Output of a DFT surrogate:

With ML-r²SCAN, we obtain for the (0001) sodium indate surface in R3̄m an estimated surface bandgap Eg of 2.20 eV.

With ML-r²SCAN, we obtain for the (0 1 0) AuCuF₅ surface in P1̄ an estimated surface bandgap Eg of 0.67 eV.